Estimates, from a fitted model

# ML-estimated highest Γ-point phonon frequency [cm⁻¹]; ML-estimated volume per atom [Å³]; ML-estimated enthalpy of formation [eV/atom]; ML-estimated shear modulus [GPa]; ML-estimated thermal conductivity κ [W/(m K)]
Ia-3d Ho3Fe5O12: 730 11.8 -2.6 74 5.6
Cs<sub>2</sub>RbCrC<sub>6</sub>N<sub>6</sub>: 2100 22 -0.20 8.9 1.3
BO: 1500 11.3 -2.1 41.3 64
MoBr6: 330 31 -0.53 6.7 1.1
Ga<sub>0.6</sub>Sb<sub>1.4</sub>Se<sub>0.3</sub>: 230 29 -0.25 23.1 2.4
Ca<sub>3</sub>Y<sub>3</sub>B<sub>5</sub>O<sub>15</sub>: 1300 11.6 -3.3 56 4.1
Na<sub>2</sub>Sb<sub>3</sub>: 200 31 -0.28 10.4 1.3
In2NiTe4: 210 30 -0.33 15.3 1.4
LaVTiO<sub>6</sub>: 910 13.0 -3.2 46.1 2.7
Rb<sub>2</sub>NaInF<sub>6</sub>: 500 16.3 -3.0 23.8 2.1
In2Sc4O9: 680 12.2 -3.3 78 9
Mn<sub>0.99</sub>Cu<sub>1.02</sub>P<sub>0.099</sub>As<sub>0.891</sub>: 270 15.1 -0.22 36.0 2.8
InCl<sub>3</sub>: 310 27 -1.4 7.8 1.7
Ca<sub>4</sub>SnO<sub>6</sub>: 630 13.3 -3.0 66 3.3
CaPbCl<sub>6</sub>: 310 29 -1.5 7.6 0.78
MgCO<sub>2</sub>: 1500 10.6 -2.1 47.9 10
Ba<sub>2</sub>FeOsO<sub>6</sub>: 720 13.2 -2.3 69 3.5
Mn2CoMoO6: 760 11.6 -1.9 40.9 2.3
Fe4Te4H6O15: 1800 11.9 -1.2 23.4 1.5
R-3m K<sub>4</sub>BaSb<sub>2</sub>: 150 42 -0.69 8.6 0.9
InTa4S8: 440 20 -1.1 39.7 2.1
Rb2TcI6: 200 40 -0.9 6.2 0.58
TlI<sub>3</sub>: 150 41 -0.34 5.8 0.44
ordered Si<sub>0.5</sub>Ge<sub>0.5</sub>O<sub>2</sub>: 1100 12.8 -2.6 36.3 8
TbGa<sub>3</sub>B<sub>4</sub>Se<sub>12</sub>: 810 22 -0.69 19.1 1.3
Hf(MnO<sub>2</sub>)<sub>2</sub>: 690 12.1 -2.8 59 3.4
Mg2P0.59As1.41O7: 1100 11.5 -2.4 56 3.7
TmInO<sub>4</sub>: 780 12.2 -2.5 70 2.5
LiSr<sub>3</sub>NbO<sub>6</sub>: 770 13.9 -3.0 55 1.4
TiPSe<sub>3</sub>: 500 23 -0.78 19.0 2.4
Ce<sub>0.7</sub>La<sub>0.3</sub>O<sub>1.9</sub>: 530 14.1 -3.8 74 6.4
YBrO: 530 20 -3.3 27.1 3.9